Estimated by a model fitted to DFT

crystal & case & functional & result \\
\hline
α-Al2O3 & Ga on the Al sublattice directly beside P substituting for O & ML-predicted HSE06 & association energy for Ga_Al(0) + P_O(+5) → Ga_Al–P_O(+5) 0.56 eV \\
β-Si3N4 & Se on N's site next to interstitial O & ML-HSE06 & binding energy (positive if they attract) (Se_N(+1) + O_i(-2) → Se_N–O_i(-1)) 2.01 eV \\